glassy Ta18.1Bi9.1La3.2Zr1.9O67.6 | ML-r²SCAN+rVV10 (remark: a learned potential made the glass) | per-atom formation energy: -2.79 eV per atom
glassy Mg28.1B9.1Nb6O56.8 | ML-r²SCAN+rVV10 (remark: a learned potential made the glass) | per-atom formation energy: -2.86 eV per atom
glassy Si24.4Ti6.1Sc3.4O66.1 | ML-r²SCAN+rVV10 (remark: a learned potential made the glass) | per-atom formation energy: -3.08 eV per atom
glassy GeC3 (2.741 g/cc) | ML-r²SCAN+rVV10 (remark: a learned potential made the glass) | per-atom formation energy: 0.56 eV per atom
glassy Si17.9B8.6Sc6.1Ti3.2O64.2 | ML-r²SCAN+rVV10 (remark: a learned potential made the glass) | per-atom formation energy: -3.01 eV per atom
glassy Hf29.1Lu7Ca4.9O29.5N29.5 | ML-r²SCAN+rVV10 (remark: a learned potential made the glass) | per-atom formation energy: -2.67 eV per atom
glassy SiC0.19 (2.153 g/cc) | ML-r²SCAN+rVV10 (remark: a learned potential made the glass) | per-atom formation energy: 0.35 eV per atom
glassy Al29.6La8.8Hf5.7O29.6N26.3 | ML-r²SCAN+rVV10 (remark: a learned potential made the glass) | per-atom formation energy: -2.44 eV per atom
glassy TaSiS (atomic ratio Ta:Si:S = 24:10:66) | ML-r²SCAN+rVV10 (remark: a learned potential made the glass) | per-atom formation energy: -0.88 eV per atom
glassy SrAsSe (atomic ratio Sr:As:Se = 5:39:56) | ML-r²SCAN+rVV10 (remark: a learned potential made the glass) | per-atom formation energy: -0.14 eV per atom
amorphous Ge25Sb3Se63In9 | ML-r²SCAN+rVV10 (remark: a learned potential made the glass) | per-atom formation energy: -0.27 eV per atom
glassy Sn28In3.9Zn3.2O65 | ML-r²SCAN+rVV10 (remark: a learned potential made the glass) | per-atom formation energy: -1.73 eV per atom
glassy WMoN (atomic ratio W:Mo:N = 53:11:36) | ML-DFT-r2SCAN (remark: a learned potential made the glass) | per-atom formation energy: 0.02 eV per atom
amorphous Zr91N9 | ML-DFT-r2SCAN (remark: a learned potential made the glass) | per-atom formation energy: -0.20 eV per atom
lead zirconium germanium niobium oxide glass (Pb0.45Zr0.42Ge0.08Nb0.05O1.575) | ML-r²SCAN+rVV10 (remark: a learned potential made the glass) | per-atom formation energy: -2.58 eV per atom
amorphous Ge31Sb57Te12 | ML-r²SCAN+rVV10 (remark: a learned potential made the glass) | per-atom formation energy: 0.14 eV per atom
amorphous Ni59P34Si7 | ML-DFT-r2SCAN (remark: a learned potential made the glass) | per-atom formation energy: -0.35 eV per atom
amorphous Ti49Nb33Lu18 oxide | ML-r²SCAN+rVV10 (remark: a learned potential made the glass) | per-atom formation energy: -3.23 eV per atom
glassy Al25.1Hf7.1Ti5.3O62.5 | ML-r²SCAN+rVV10 (remark: a learned potential made the glass) | per-atom formation energy: -3.35 eV per atom
amorphous Hf50Nb43Pt7 oxide | ML-r²SCAN+rVV10 (remark: a learned potential made the glass) | per-atom formation energy: -3.20 eV per atom
amorphous Nb71Hf29 oxide | ML-r²SCAN+rVV10 (remark: a learned potential made the glass) | per-atom formation energy: -3.08 eV per atom
glassy Si21.2La11.6Ba7.2O45.5N14.4 | ML-r²SCAN+rVV10 (remark: a learned potential made the glass) | per-atom formation energy: -2.84 eV per atom
glassy CuAlSi (atomic ratio Cu:Al:Si = 18:9:73) | ML-DFT-r2SCAN (remark: a learned potential made the glass) | per-atom formation energy: 0.21 eV per atom
glassy La24Ta13.5O48.1N14.4 | ML-r²SCAN+rVV10 (remark: a learned potential made the glass) | per-atom formation energy: -3.10 eV per atom